Estimates only: a machine-learned model predicted what each named method would give, and no value below is a calculation or measurement. Some random noise has been added.

For the bulk-to-interface transfer energy (dopant energy at the best interface site minus that in the semiconductor) for the Pd2Ge/Si(111) interface with the Zn interstitial (remark: an idealized interface), the ML-r2SCAN value is -2.1 eV.
[ML-r2SCAN] The segregation energy (minimum dopant energy over interface sites minus its energy within the semiconductor) for a single Al atom replacing Ge at the boundary between Ge(001) and a film of IrO2 (rutile type) (remark: an idealized interface) is -2.8 eV.
The predicted pairing energy (isolated neutral defects minus neutral pair, positive if bound) for the 1NN complex of the Sn_Si substitutional defect with the N_Ge substitutional defect in SiGe, using ML-HSE06, is 1.3 eV.
Question: For a defect pair in Ge (Fd-3m) with Se on the Ge sublattice next to Si at a site normally held by Ge, what is the neutral-pair binding energy in ML-HSE06? Answer: 0.20 eV.
Property: dopant segregation energy; system: the B interstitial at the Y5Ge3/Si(111) interface (remark: an idealized interface); ML-r2SCAN value: -3.2 eV.
For SiO2 with H substituting for O sitting right next to Sc at an interstitial site, the pairing energy (isolated neutral defects minus neutral pair, positive if bound) at the ML-HSE06 level of theory is about 2.3 eV.
Based on ML-r2SCAN, the relaxed separation work (lower of the values for leaving the impurity on the film or on the substrate) for K(110) bonded to FeB-type TiSi(001) with S at a dose of 1.3e15 cm^-2 in between (remark: not checked against measurements) is estimated at 1.8 J/m2.
The ML-HSE06 result for the complex binding energy (sum of the two neutral formation energies minus that of the neutral pair) of a single Co interstitial trapped at a vacancy on the Si sublattice in Si (Fd-3m) is 3.7 eV.
